Machine-learning estimates, not calculations

[ML-r2SCAN+rVV10] FePd(001) [P4/mmm]/TaIr3(110) [Pm-3m]: work of separation = 5.83 J/m²
[ML-r2SCAN+rVV10] Fm-3m Co(111) on Fm-3m Li2O(111) (remark: this method failed a lab check: work of separation): work of separation = 0.67 J/m²